Machine-learning estimates, not calculations

## NbSi$_{2}$(0001) [P6$_{2}$22] on CsICl$_{2}$(01$\bar{1}$2) [R$\bar{3}$m]
surrogate r2SCAN+rVV10 results
remark: this method failed a lab check: work of separation
interface separation energy: 1.06 J/m2

## TaS$_{2}$(0001) [P6$_{3}$/mmc] on LaScO$_{3}$(001) [Pnma]
surrogate r2SCAN+rVV10 results
remark: this method failed a lab check: work of separation
interface separation energy: 0.7 J/m2

## ZrRu(110) [Pm$\bar{3}$m] on Ti$_{5}$Si$_{4}$(001) [P4$_{1}$2$_{1}$2]
surrogate r2SCAN+rVV10 results
interface separation energy: 3.68 J/m2

## GdScO$_{3}$(100) [Pnma] on CaF$_{2}$(110) [Fm$\bar{3}$m]
surrogate r2SCAN+rVV10 results
interface separation energy: 1.31 J/m2

## P42/mnm SnO2(100) on R-3c IrF3(10-11)
surrogate r2SCAN+rVV10 results
interface separation energy: 0.81 J/m2

## Zr$_{3}$O(11$\bar{2}$3) [R$\bar{3}$c] on Be(0001) [P6$_{3}$/mmc]
surrogate r2SCAN+rVV10 results
interface separation energy: 3.54 J/m2

## Sn(101) [I4$_{1}$/amd] on TaB(010) [Cmcm]
surrogate r2SCAN+rVV10 results
interface separation energy: 3.38 J/m2

## Sc$_{3}$InN(110) [Pm$\bar{3}$m] on TaB(001) [Cmcm]
surrogate r2SCAN+rVV10 results
interface separation energy: 2.97 J/m2